Al$_3$NbO$_6$ (space group No. 12); ML-r2SCAN+rVV10, averaged at 300 K; avg. m$_h$* 3.0 mₑ
LaSbS$_3$ (space group No. 19); ML-r2SCAN+rVV10; hole effective mass 1.0 mₑ
Mg$_2$NdMoO$_6$ (space group No. 12); ML-r2SCAN+U; hole effective mass 8 mₑ
LaAlAg$_2$Te$_6$S$_7$ (space group No. 23); ML-r2SCAN+rVV10; hole effective mass 1.0 mₑ
Mn$_2$Sb$_2$S$_5$ (space group No. 12); ML-r2SCAN+rVV10; hole effective mass 0.7 mₑ
ZrTeS$_4$ (space group No. 12); ML-r2SCAN+rVV10; hole effective mass 0.4 mₑ
(BF$_3$)(PF$_3$) (space group No. 33); ML-r2SCAN+rVV10; hole effective mass 7 mₑ
In2GaF5 (space group I4mm); ML-r2SCAN+rVV10; hole effective mass 1.5 mₑ
C8H20ClCrNO3 (space group C2); ML-r2SCAN+rVV10; hole effective mass 34 mₑ
B$_{28}$F$_{28}$CuN$_{14}$ (space group No. 2); ML-r2SCAN+rVV10; hole effective mass 8 mₑ
HgGa2Cl8 (space group C2/m); ML-r2SCAN+rVV10; hole effective mass 4 mₑ
CuIn3Sb2Te2 (space group P-4m2); ML-r2SCAN+rVV10; hole effective mass 0.4 mₑ
CaNiAs$_2$O$_7$ (space group No. 2); ML-r²SCAN; hole effective mass 13 mₑ
BaGa$_2$Si$_2$O$_8$ (space group No. 15); ML-r²SCAN; hole effective mass 16 mₑ
ordered Ba$_{0.5}$Ca$_{0.5}$F$_2$ (space group No. 166); ML-r²SCAN; hole effective mass 4 mₑ
RbPdO$_2$ (space group No. 63); ML-r2SCAN+rVV10; hole effective mass 2.0 mₑ
CaLa$_2$HfO$_6$ (space group No. 146); ML-r²SCAN; hole effective mass 4 mₑ
Na$_2$Bi$_4$O$_7$ (space group No. 148); ML-r2SCAN+rVV10; hole effective mass 2.9 mₑ
cesium selenocyanate (space group No. 14); ML-r2SCAN+rVV10; hole effective mass 5 mₑ
GeSb$_{12}$O$_{20}$ (space group No. 197); ML-r²SCAN; hole effective mass 1.9 mₑ
S$_6$HF$_3$N$_4$ (space group No. 19); ML-r2SCAN+rVV10; hole effective mass 7 mₑ
K3TbSi2O7 (space group P6_3/mcm); ML-r²SCAN; hole effective mass 2.3 mₑ
CsSnH (space group No. 11); ML-r2SCAN+rVV10; hole effective mass 0.7 mₑ
Cs5USe5 (space group C2/m); ML-r²SCAN; hole effective mass 6 mₑ
Li$_6$AsS$_5$At (space group No. 1); ML-r²SCAN; hole effective mass 1.7 mₑ
CaAl$_2$Se$_2$S$_2$ (space group No. 66); ML-r2SCAN+rVV10; hole effective mass 0.8 mₑ
KFe$_2$Ge$_4$O$_{11}$(OH) (space group No. 2); ML-r2SCAN+U; hole effective mass 14 mₑ
sodium aluminate (space group No. 155); ML-r²SCAN; hole effective mass 5 mₑ
sodium niobate (space group No. 87); ML-r²SCAN; hole effective mass 6 mₑ
Lu(HF)(BF4)2F (space group P2_1/m); ML-r²SCAN; hole effective mass 11 mₑ
FrSbO(OH)$_4$ (space group No. 2); ML-r²SCAN; hole effective mass 15 mₑ
KAgBiCl$_5$ (space group No. 15); ML-r2SCAN+rVV10; hole effective mass 2.4 mₑ